Properties predicted by machine learning for materials that may not exist (not calculations):

Cd(OH)F (space group P2_12_12_1, #19)
functional: ML-r2SCAN meta-GGA
polaron-renormalized electron effective mass: 0.61 m0

Mg2TaN3 (space group Cmc2_1, #36)
functional: ML-r2SCAN meta-GGA
polaron-renormalized electron effective mass: 1.04 m0

Dy2SiC2N6 (space group Pc)
functional: ML-r2SCAN meta-GGA
polaron-renormalized electron effective mass: 2.32 m0

NaYTiO4 (space group P4/nmm, #129)
functional: ML-r2SCAN meta-GGA
polaron-renormalized electron effective mass: 2.72 m0

LiCa2IO6 (space group Fm-3m)
functional: ML-r2SCAN meta-GGA
polaron-renormalized electron effective mass: 1.15 m0

CaSrO2 (space group Pnma, #62)
functional: ML-r2SCAN meta-GGA
polaron-renormalized electron effective mass: 1.13 m0

PmY3Sc4O12 (space group P-1, #2)
functional: ML-r2SCAN meta-GGA
polaron-renormalized electron effective mass: 6.1 m0

TmGa3C3 (space group P6_3/mmc, #194)
functional: ML-r2SCAN meta-GGA
polaron-renormalized electron effective mass: 0.393 m0

Ba3SrGaAgSnS7 (space group Pmma)
functional: ML-r2SCAN meta-GGA
polaron-renormalized electron effective mass: 0.90 m0

InYTe3 (space group Cmcm, #63)
functional: ML-r²SCAN+rVV10 and r²SCAN
polaron-renormalized electron effective mass: 0.43 m0

LiUO2(AsO4) (space group P-1)
functional: ML-r2SCAN meta-GGA
polaron-renormalized electron effective mass: 14.0 m0

In3SbO3 (space group C2/m, #12)
functional: ML-r2SCAN meta-GGA
polaron-renormalized electron effective mass: 0.356 m0